Q: What does ML-r²SCAN+rVV10 with HSE06 band edges give for Ag(001) on Bi2O3(−101) (bismite structure)?
A: The electron barrier is 1.43 eV.

Task: estimate the ML-r2SCAN result for NaTlMgF6 [No. 102].
Answer: mean electron mass 0.76 m_e